These calculated values have been blurred a little, so none is exact

Q: What does approximate HSE06 give for N on C's site next to interstitial H in 4H-SiC (space group P63mc)?
A: The pair binding energy (positive = bound) for Fermi level at the valence band maximum is -0.8 eV.

Task: estimate the approximate HSE06 result for the C-Lu pair (C<sub>O</sub>–Lu<sub>Hf</sub>) in monoclinic hafnia (space group P2<sub>1</sub>/c).
Answer: trap level E<sub>t</sub> − E<sub>v</sub> (3+/2+) 2.17 eV

Task: estimate the approximate HSE06 result for C on Ga's site next to C on Ga's site in wurtzite GaN (space group P63mc).
Answer: pair binding energy (positive = bound) for Fermi level in the middle of the gap 1.34 eV

Q: What does approximate HSE06 give for the N-vacancy pair (N<sub>O</sub>–V<sub>Al</sub>) in α-aluminum oxide (remark: N_O–v_Al(+2) can rearrange into a lower defect; N_O–v_Al(+1) can rearrange into a lower defect; N_O–v_Al can rearrange into a lower defect)?
A: The trap level E<sub>t</sub> − E<sub>v</sub> (2+/+) is 2.3 eV.